# Values estimated by a neural network for known or invented materials (not first-principles results)

formula & space group & system & method & remark & formation energy with Fermi level at valence band top (charge +1) [eV] \\
\hline
ordered Mg0.125Zn0.875O & #216 & Si on the Zn site (SiZn), at the allowed chemical potentials that minimize its formation energy & ML-r2SCAN with HSE06 band edges & further charges may be stable & -1.34 \\
Sr3AlSb3 & #64 & Sn on the Sb site (SnSb), at the allowed chemical potentials that minimize its formation energy & ML-r2SCAN+rVV10 with HSE06 band edges & further charges may be stable & 0.99 \\
LaCuSe2 & #14 & N on the Se site (NSe), at the allowed chemical potentials that minimize its formation energy & ML-r2SCAN with HSE06 band edges & further charges may be stable & 4.06 \\
BaTeSe2 & C2/c & F on Se's site, in the growth that favours it most & ML-r2SCAN+rVV10 with HSE06 band edges & further charges may be stable & 0.79 \\
ZrO2 & #14 & Cl on the O site (ClO), at the allowed chemical potentials that minimize its formation energy & ML-r2SCAN with HSE06 band edges & further charges may be stable & -1.96 \\
Sr2CuGaO3S & #129 & Rh on the Sr site (RhSr), at the allowed chemical potentials that minimize its formation energy & ML-r2SCAN with HSE06 band edges & further charges may be stable & 2.37 \\
KS2O3 & #9 & H at an interstitial site (H_i), at the allowed chemical potentials that minimize its formation energy & ML-r2SCAN with HSE06 band edges & further charges may be stable & -0.93 \\
Ca2NF & #227 & Ba on the Ca site (BaCa), at the allowed chemical potentials that minimize its formation energy & ML-r2SCAN with HSE06 band edges & further charges may be stable & 0.21 \\
Cu2CdSnSe2S2 & #5 & H at an interstitial site (H_i), at the allowed chemical potentials that minimize its formation energy & ML-r2SCAN with HSE06 band edges & further charges may be stable & 0.87 \\
RaBi2O4 & Pbcn & Si on Bi's site, in the growth that favours it most & ML-r2SCAN with HSE06 band edges & further charges may be stable & 0.08 \\
TiGeO4 & C2/m, no. 12 & Nd dopant on a Ge site, at the allowed chemical potentials that minimize its formation energy & ML-r2SCAN with HSE06 band edges & further charges may be stable & 3.72 \\
LaTa3O9 & #12 & H at an interstitial site (H_i), at the allowed chemical potentials that minimize its formation energy & ML-r2SCAN with HSE06 band edges & further charges may be stable & -2.36 \\